Output of a DFT surrogate for real and hypothetical materials.

| Compound | Space group | Case | Functional | Remark | Result |
|---|---|---|---|---|---|
| FrCr$_3$FeCoF$_{12}$ | C2/m, monoclinic | - | ML-r2SCAN+rVV10 and HSE06 | - | static dielectric constant κ 6.43 |
| AgTcO$_4$ | I4$_1$/a, tetragonal | - | ML-r²SCAN | - | electronic dielectric permittivity ε$_{el}$ (r2SCAN meta-GGA) 5.07 |
| C$_{15}$H$_{11}$BF$_2$N$_2$ | C2/c, monoclinic | - | ML-r2SCAN+rVV10 | - | compression modulus 14.3 GPa |
| film of Zr$_2$Ga on Ga$_2$AsP (001) | - | - | ML-r²SCAN | - | energy per unit interface area -0.26 J m-2 |
| Ba3Na4Li2Sn6Te12 | P-1 | (001) surface | ML-r2SCAN+rVV10 | - | valence band maximum below the vacuum level 4.36 eV |
| amorphous SrO on Ge7Sn | - | - | ML-r2SCAN with hybrid band edges | a learned potential made the glass; this method failed a lab check | CBO (SrO relative to Ge$_7$Sn) 2.04 eV |
| GaPaV$_2$O$_8$ | Cmmm, orthorhombic | - | ML-r²SCAN | - | isotope-pure κ$_{ph}$ at T = 300 K, averaged over directions (BTE, r2SCAN) 7.0 W/mK |
| Co$_2$Sn$_3$O$_8$ | Pmn2$_1$, orthorhombic | - | ML-r2SCAN+U and PBEsol+U | - | high-frequency dielectric constant ε$_∞$ 4.56 |
| Fd$\bar{3}$m TiW (111) [bcc (111)]/P$\bar{3}$m1 SnS$_2$ (0001) stack | - | - | ML-r2SCAN+rVV10 with HSE06 band edges | this method failed a lab check | n-type barrier height 0.56 eV |
| Pnma GdGaO3(100) on Pmn21 Ag3PS4(110) | - | - | ML-r2SCAN+rVV10 | this method failed a lab check | work of separation 0.72 J m-2 |
| Si$_2$GeRu$_3$Rh$_6$ | P6/mmm, hexagonal | - | ML-r²SCAN | - | predicted energy gap 0.00 eV |
| NbTaGa$_2$ | Amm2, orthorhombic | - | ML-r²SCAN | - | resistivity ρ at 300 K 24.9 uOhm cm |